{"formula": "monoclinic TiHf2Sc3N6", "sg": "C2/m", "xc": "ML-r2SCAN", "interband ε_2 at 0.5 eV": 33.6}
{"formula": "orthorhombic Nb15Cs2GeS22", "sg": "Amm2", "xc": "ML-r2SCAN", "interband ε_2 at 0.5 eV": 6.8}
{"formula": "tetragonal Co6Ca4Ba3Si8", "sg": "P4/nmm", "xc": "ML-r2SCAN", "interband ε_2 at 0.5 eV": 37.7}
{"formula": "orthorhombic AlZnY", "sg": "Pnma", "xc": "ML-r2SCAN", "interband ε_2 at 0.5 eV": 51}
{"formula": "rhombohedral PdRh2Ba", "sg": "R3m", "xc": "ML-r2SCAN", "interband ε_2 at 0.5 eV": 48}
{"formula": "orthorhombic Al4PtY", "sg": "Cmcm", "xc": "ML-r2SCAN", "interband ε_2 at 0.5 eV": 55}
{"formula": "Ti2MoNi", "sg": "P4/mmm", "xc": "ML-r2SCAN", "interband ε_2 at 0.5 eV": 78}
{"formula": "rhombohedral Nb4TiZrN6", "sg": "R-3m", "xc": "ML-r2SCAN", "interband ε_2 at 0.5 eV": 97}
{"formula": "rhombohedral Ir3Ga12Zr6Ba3Rb", "sg": "R-3m", "xc": "ML-r2SCAN", "interband ε_2 at 0.5 eV": 41.6}
{"formula": "tetragonal Ir4La2GeSi3", "sg": "P-4m2", "xc": "ML-r2SCAN", "interband ε_2 at 0.5 eV": 44.3}
{"formula": "orthorhombic Rh10NiSr2C14", "sg": "Cmce", "xc": "ML-r2SCAN", "interband ε_2 at 0.5 eV": 20.0}
{"formula": "Zr4Ni2Ga5", "sg": "P2/m", "xc": "ML-r2SCAN", "interband ε_2 at 0.5 eV": 65}
{"formula": "orthorhombic Co2Mg3Y3La4", "sg": "Pbam", "xc": "ML-r2SCAN", "interband ε_2 at 0.5 eV": 83}
{"formula": "Y12ScMg45", "sg": "R3m", "xc": "ML-r2SCAN", "interband ε_2 at 0.5 eV": 122}
{"formula": "tetragonal Cu2SrGe2", "sg": "P4/nmm", "xc": "ML-r2SCAN", "interband ε_2 at 0.5 eV": 53}
{"formula": "rhombohedral Ga4Pt2V", "sg": "R-3m", "xc": "ML-r2SCAN", "interband ε_2 at 0.5 eV": 41.0}
{"formula": "rhombohedral Bi2Sn2Sr", "sg": "R-3m", "xc": "ML-r2SCAN", "interband ε_2 at 0.5 eV": 11.6}
{"formula": "Sc3Lu2TiN6", "sg": "C2/m", "xc": "ML-r2SCAN", "interband ε_2 at 0.5 eV": 3.07}
{"formula": "rhombohedral NbZr3Hf3N8", "sg": "R-3m", "xc": "ML-r2SCAN", "interband ε_2 at 0.5 eV": 52}
{"formula": "tetragonal GaZr2ScC", "sg": "P4/mmm", "xc": "ML-r2SCAN", "interband ε_2 at 0.5 eV": 2.01}
{"formula": "ScRuRhPd", "sg": "Pmmm", "xc": "ML-r2SCAN", "interband ε_2 at 0.5 eV": 79}
{"formula": "tetragonal Bi4Au2YLa", "sg": "P4mm", "xc": "ML-r2SCAN+rVV10", "interband ε_2 at 0.5 eV": 53}
{"formula": "orthorhombic Zn5RhCa6", "sg": "Cmmm", "xc": "ML-r2SCAN", "interband ε_2 at 0.5 eV": 87}
{"formula": "monoclinic Ba2Y3Ag4P2Pd8", "sg": "C2/m", "xc": "ML-r2SCAN", "interband ε_2 at 0.5 eV": 47}
{"formula": "rhombohedral SnAg2Si", "sg": "R-3m", "xc": "ML-r2SCAN", "interband ε_2 at 0.5 eV": 59}
{"formula": "tetragonal In2W3Y", "sg": "P4/mmm", "xc": "ML-r2SCAN", "interband ε_2 at 0.5 eV": 33.6}
{"formula": "monoclinic PdInSc", "sg": "C2/m", "xc": "ML-r2SCAN", "interband ε_2 at 0.5 eV": 46}
{"formula": "hexagonal TiPt6Hf", "sg": "P-6m2", "xc": "ML-r2SCAN", "interband ε_2 at 0.5 eV": 23.6}
{"formula": "tetragonal Sc4Zn4YSr2", "sg": "P42/mmc", "xc": "ML-r2SCAN", "interband ε_2 at 0.5 eV": 55}
{"formula": "Ti2Cr4Fe4Sn", "sg": "Cm", "xc": "ML-r2SCAN", "interband ε_2 at 0.5 eV": 64}
{"formula": "SnPt3", "sg": "P63/mmc", "xc": "ML-r2SCAN", "interband ε_2 at 0.5 eV": 34.9}
{"formula": "monoclinic Fe7Zn3NbCe", "sg": "P21", "xc": "ML-r2SCAN", "interband ε_2 at 0.5 eV": 85}